Surrogate-model predictions

Compound, Method, Remark, Interfacial work of separation [J m-2]
cubic TiC (100) on an orthorhombic LaAsTe (100) substrate, ML-r2SCAN+rVV10, this method failed a lab check: work of separation, 0.65
tetragonal WB (001) on a trigonal CaCd2As2 (0001) substrate, ML-r2SCAN+rVV10, this method failed a lab check: work of separation, 1.2
cubic YPt3 (111) on a face-centered cubic Ag (111) substrate, ML-r2SCAN+rVV10, -, 2.74
hexagonal CuS (0001) on a hexagonal TaS2 (0001) substrate, ML-r2SCAN+rVV10, -, 0.91